Surrogate-model predictions

Task: estimate the surrogate HSE06 result for S occupying one O site adjacent to the Be-on-Hf substitution in monoclinic HfO2.
Answer: energy lowering upon pairing, Be_Hf(0) + S_O(+6) → Be_Hf–S_O(+6) 4.98 eV